# Estimates from a network trained on simulations for materials that may not exist (not simulated directly)

According to ML-r2SCAN+U, orthorhombic MnV3O9 (P2_12_12_1, orthorhombic) has a predicted electronic band gap of 1.25 eV.
According to ML-r²SCAN, Cs6RbS (C2/c) has a predicted electronic band gap of 0.00 eV.
According to ML-r²SCAN, hexagonal Co8Si2Ru9N6 (P6_3/mmc, hexagonal) has a predicted electronic band gap of 0.00 eV.
At the ML-r2SCAN+rVV10 level, triclinic Bi2H14C14O9 (P-1, triclinic) shows a predicted electronic band gap of 3.33 eV.
According to ML-r²SCAN, ScFeSb2 (P-3m1) has a predicted electronic band gap of 0.00 eV.
According to ML-r2SCAN+rVV10, monoclinic NbSI3 (C2, monoclinic) has a predicted electronic band gap of 1.11 eV.
At the ML-r2SCAN+rVV10 level, SrCdW2O8 (I-4) shows a predicted electronic band gap of 4.16 eV.
According to ML-r²SCAN, tetragonal Be2PtO3 (P4_2/mmc, tetragonal) has a predicted electronic band gap of 0.47 eV.